ML-r2SCAN+rVV10 predicts that amorphous Al68B32 oxynitride with 49% N (remark: a learned potential made the glass) has a Young's modulus of 170 GPa.